Provenance: each value below was estimated by a machine-learned model emulating the named method, and none was calculated or measured. Some random noise has been added.

Applied to Zr2Si (relaxed from COD 2310931) on Ge(111) with Ta at an interstitial site at the interface (remark: an idealized interface), surrogate r2SCAN gives the dopant segregation energy (positive if the dopant prefers the semiconductor interior to every interface site) as about -3.42 eV.
Property: segregation energy (best interface site versus semiconductor bulk, negative values favour pile-up); system: Se on the Si sublattice at the buried interface of Au2Ga (relaxed from COD 1510410)-covered Si(001) (remark: an idealized interface); surrogate r2SCAN value: -2.13 eV.
Within the surrogate r2SCAN approximation, the interfacial segregation energy (energy at the preferred interface site, taking the semiconductor interior as zero) for Be occupying one Si site at the Si(001) face beneath a layer of amorphous SiO2 (remark: an idealized interface; a learned potential made the glass) takes the value -1.72 eV.
The surrogate r2SCAN data give the segregation energy (negative when the best interface site is more stable than a site inside the semiconductor) for substitutional C on the Si site where Cd (hcp) meets Si(110) (remark: an idealized interface) as -0.6 eV.
